# Neural-network predictions for real and hypothetical materials (not simulated directly)

With ML-r²SCAN, we obtain for TaB2PO8 [P61] an isotropic average of the lattice thermal conductivity tensor at 300 K without isotopic disorder (phonon Boltzmann equation, r2SCAN meta-GGA) of 15.5 W/m-K.

Calculations on NpPbF6(110) surface [Fm-3m] with ML-r²SCAN+rVV10 yield an ionization potential of 6.54 eV.

With ML-G0W0 with spin-orbit coupling, we obtain for LiVO(P2O7) [P21/c] an estimated band-gap energy of 4.30 eV.

Calculations on a-Si0.69Ta0.24Ti0.07O1.08N0.69 with ML-r²SCAN (remark: a learned potential made the glass) yield an estimated bandgap with tail states of 2.16 eV.

With ML-r²SCAN with HSE06 band edges, we obtain for TiGe2 on 6H-SiC(000-1) (remark: this method failed a lab check) a Schottky barrier height for electrons of 1.01 eV.

Calculations on Os(0001) on TiO2-ended SrTiO3(001) (cubic perovskite structure) with ML-r²SCAN+rVV10 (remark: this method failed a lab check) yield a W_sep of 1.76 J/m^2.

Calculations on P-3m1 HfTe2(0001) on Fd-3m C(100) with ML-r²SCAN+rVV10 (remark: this method failed a lab check) yield a W_sep of 0.51 J/m^2.

With ML-HSE, we obtain for Li21Al2Bi3Te8Se [P3] an electronic contribution to the dielectric constant of 6.14.

Calculations on ErS2(100) surface [P21/c] (from the bulk band edges) with ML-r²SCAN+rVV10 (remark: 4f levels left out) yield an ionization potential of 5.86 eV.

Calculations on Li4IrH5 [I4/mmm] with ML-HSE yield an estimated band-gap energy of 0.00 eV.

With ML-r²SCAN, we obtain for Ga3RbCs [I4/mmm] a hole effective mass m_p* of 0.62 m₀.

Calculations on amorphous Al0.6Hf0.4O1.24N0.31 on Ge with ML-r²SCAN with hybrid band edges (remark: a learned potential made the glass; this method failed a lab check) yield an electron barrier height of 2.40 eV.

Calculations on the (010) surface of NiAuO2 [Cmmm] with ML-r²SCAN yield a surface formation energy of 0.67 J/m^2.

Calculations on Ni2GdGe2 [I4/mmm] with ML-optB86b-vdW yield an estimated band-gap energy of 0.00 eV.

Calculations on CuPd(110) on Sr-ended SrHfO3(010) (orthorhombic perovskite structure) with ML-r²SCAN+rVV10 with HSE06 band edges yield a Schottky barrier height for electrons of 3.03 eV.

Calculations on the TaFe2Te3 bilayer with ML-r²SCAN+rVV10 (remark: this method failed a lab check) yield a work of separation W_sep of 0.340 J/m^2.

With ML-r²SCAN, we obtain for Os2ThP2 [C2/c] an E_form of -0.82 eV/atom.

Calculations on P63/mmc La(0001) on P-3m1 BaMg2As2(0001) with ML-r²SCAN+rVV10 with HSE06 band edges (remark: this method failed a lab check) yield a Schottky barrier height for electrons of 0.22 eV.

Calculations on In2C [Pma2] with ML-r²SCAN yield a bulk resistivity at room temperature of 16.8 μΩ·cm.

With ML-HSE06 + SOC, we obtain for the GaAsSb (Sb fraction 0.8125)/GaPSb (Sb fraction 0.875) interface (substrate: InP(001)) (remark: this method failed a lab check) a conduction band step from GaAs0.1875Sb0.8125 to GaP0.125Sb0.875 of 0.13 eV.

With ML-r²SCAN, we obtain for Ca5C4S [Cm] a B_0 of 41.2 GPa.

With ML-r²SCAN, we obtain for Ba7SnB6O18 [R-3] an electronic contribution to the dielectric constant of 3.13.

With ML-r²SCAN, we obtain for the (10-14) surface of Na2Y5B8 [R-3m] a surface formation energy of 1.13 J/m^2.

With ML-r²SCAN+rVV10, we obtain for Fm-3m PaN(100) on Pnma GeSe(100) (remark: this method failed a lab check) a W_sep of 1.47 J/m^2.